Estimated by a model fitted to DFT

According to ML-estimated r2SCAN+rVV10, TiSi₂ (010) (Cmcm)/PdAs₂ (110) has an interface separation energy of 2.3 J/m².

At the ML-estimated r2SCAN+rVV10 level, Fm-3m Rh(111) on Pm-3m SrMnO3(111) (remark: this method failed a lab check: work of separation) shows an interface separation energy of 2.3 J/m².

At the ML-estimated r2SCAN+rVV10 level, Cmcm DyCl3(010) on I-42m Cu2CdSnTe4(101) shows an interface separation energy of 0.2 J/m².

At the ML-estimated r2SCAN+rVV10 level, ThNi₂ (101̄1)/CaCN₂ (011̄2) (remark: this method failed a lab check: work of separation) shows an interface separation energy of 1.1 J/m².

At the ML-estimated r2SCAN+rVV10 level, Ti (0001) bonded to FeB-type TiSi (210) (remark: this method has passed no lab check, and failed one on pairs that react) shows a work of interfacial separation per unit area of 3.8 J/m².

At the ML-estimated r2SCAN+rVV10 level, AuZn (110)/YP (100) shows an interface separation energy of 1.3 J/m².

At the ML-estimated r2SCAN+rVV10 level, CuPd (110) bonded to La-terminated X1 oxyorthosilicate-type La₂SiO₅ (010) (remark: this method failed a lab check: a work of adhesion's change between two substrates) shows a work of interfacial separation per unit area of 1.2 J/m².

According to ML-estimated r2SCAN+rVV10, tetragonal MoO₂ (101)/CuAl₂ (211) has an interface separation energy of 2.2 J/m².

At the ML-estimated r2SCAN+rVV10 level, Pt (100)/Pt₂B (0001) shows an interface separation energy of 3.9 J/m².

According to ML-estimated r2SCAN+rVV10, Ti(0001) on Si-ended RuSi(111) (caesium chloride structure) (remark: this method has passed no lab check, and failed one on pairs that react) has a work of interfacial separation per unit area of 4.3 J/m².

According to ML-estimated r2SCAN+rVV10, Fd-3m CoCr2O4(100) on R-3m LiRhO2(10-14) has an interface separation energy of 1.7 J/m².

According to ML-estimated r2SCAN+rVV10, PtSb (101̄0)/NbAs (103) has an interface separation energy of 1 J/m².

According to ML-estimated r2SCAN+rVV10, Al (111) bonded to TiAl-terminated antiperovskite-type Ti₃AlN (001) (remark: this method has passed no lab check, and failed one on pairs that react) has a work of interfacial separation per unit area of 2.4 J/m².

At the ML-estimated r2SCAN+rVV10 level, MoSi₂ (001)/Fe (100) shows an interface separation energy of 4.5 J/m².

At the ML-estimated r2SCAN+rVV10 level, Cmcm Pd3Te2(010) on I41/amd Sn(100) shows an interface separation energy of 1.7 J/m².

According to ML-estimated r2SCAN+rVV10, Ga (001)/Sc₅Si₃ (0001) has an interface separation energy of 3 J/m².

At the ML-estimated r2SCAN+rVV10 level, NbSi₂ (101̄0)/CaF₂ (110) (remark: this method failed a lab check: work of separation) shows an interface separation energy of 1 J/m².

At the ML-estimated r2SCAN+rVV10 level, Ni₂In₃ (101̄0)/Cu (100) shows an interface separation energy of 2.6 J/m².

At the ML-estimated r2SCAN+rVV10 level, NbRh₃ (100)/NdHg (100) shows an interface separation energy of 4.2 J/m².

At the ML-estimated r2SCAN+rVV10 level, ErMg (100)/Cu₃TaTe₄ (100) (remark: this method failed a lab check: work of separation) shows an interface separation energy of 1.9 J/m².

According to ML-estimated r2SCAN+rVV10, Fm-3m Pt(110) on Pnma K2SO4(100) (remark: this method failed a lab check: work of separation) has an interface separation energy of 0.3 J/m².

According to ML-estimated r2SCAN+rVV10, Re (0001) bonded to Ta-terminated ε-Fe2N-type Ta₂N (101̄1) (remark: this method has passed no lab check, and failed one on pairs that react) has a work of interfacial separation per unit area of 5 J/m².

At the ML-estimated r2SCAN+rVV10 level, TiSi₂ (001) (Cmcm)/CdGeAs₂ (110) (remark: this method failed a lab check: work of separation) shows an interface separation energy of 1.4 J/m².

At the ML-estimated r2SCAN+rVV10 level, Mo₅Si₃ (100)/IrF₃ (101̄1) (remark: this method failed a lab check: work of separation) shows an interface separation energy of 3.5 J/m².